Estimates, from a fitted model

For each compound: ML-estimated volume per atom [Å³]; ML-estimated formation enthalpy [eV atom⁻¹]; ML-estimated incompressibility [GPa]
Mo0.4W0.6Re2B = 12.44 -0.27 368
yttrium iron oxide (Y₂Fe₄O₉) = 11.77 -2.50 162
LiFeI3 (P21/m) = 31.0 -0.79 16.8
Ga5H6ClBrN4 = 14.20 -0.56 32.2
DyNi2P2C (I4/mmm) = 13.13 -0.76 159
BLi₄O₂F₃ = 9.31 -2.95 55
scandium vanadium tungsten oxide (ScVWO₇) = 16.03 -2.66 51
Na2MgH12S2O14 = 9.56 -1.49 31.7
AgCeSiO₄ (P2₁) = 13.53 -2.85 108
magnesium rhodium hydride (MgRhH₅) = 9.03 -0.15 40.0
SrNb₃AlTeO₁₂ = 13.66 -2.72 97
Ce₄Ti₂Se₃O₇ = 16.77 -3.24 104
EuOAu₂ = 19.00 -1.32 81
intermetallic Ba₁.₁₄Tb₂.₈₆Bi₃ = 33.2 -1.04 47.6
NaLa₂HN₄O₂ = 13.59 -1.49 68
TiH5C5IN3O3 = 13.38 -0.56 11.7